Compound	Space group	Method	Remark	Result
orthorhombic perovskite gadolinium orthogallate (100) grown on cubic calcium oxide (100), coincidence cell 2	-	ML-r2SCAN+rVV10	this method failed a lab check	work of separation per unit area 0.9 J/m²
Li3Si2Zn4(01-12) slab	#164	ML-r²SCAN	-	workfunction 3.7 eV